Surrogate-model predictions

ML-estimated HSE06 run on diamond-cubic Ge, Be–Si complex (Be_Ge–Si_Ge) finished: E_b (isolated defects minus complex) for Fermi level at the valence band maximum = -0.11 eV
ML-predicted HSE06 run on ceria (CeO2), Sc–K complex (Sc_Ce–K_i) finished: E_b (isolated defects minus complex) for Sc_Ce^{×} + K_i^{•} ⇌ (Sc_Ce–K_i)^{•} = 0.64 eV
surrogate HSE06 run on 4H-SiC, Be–P complex (Be_C–P_Si) finished: E_b (isolated defects minus complex) for neutral defects = 3.86 eV
ML-estimated HSE06 run on anatase TiO2 (I41/amd), vacancy–vacancy complex (V_Ti–V_Ti) finished: E_b (isolated defects minus complex) for V_Ti′′′′ + V_Ti^{×} ⇌ (V_Ti–V_Ti)′′′′ = 0.63 eV
ML-HSE06 run on Si2N2O (Cmc21), Ge on Si's site next to interstitial Co finished: E_b (isolated defects minus complex) for Ge_Si^{×} + Co_i^{••} ⇌ (Ge_Si–Co_i)^{••} = 0.08 eV
ML-estimated HSE06 run on cuprite (Cu2O), Sn–Ta complex (Sn_Cu–Ta_Cu) (remark: shallow levels aren't counted) finished: E(3+/2+) - E_VBM = 0.42 eV
surrogate r²SCAN run on WSe2 (P63/mmc), Mo migration by the interstitial mechanism, bulk 2H, charge +3 finished: migration barrier = 1.6 eV
ML-predicted HSE06 run on cubic Y2O3, Cu–Cu complex (Cu_i–Cu_i) (remark: shallow levels aren't counted) finished: E(0/2−) - E_VBM = 5.19 eV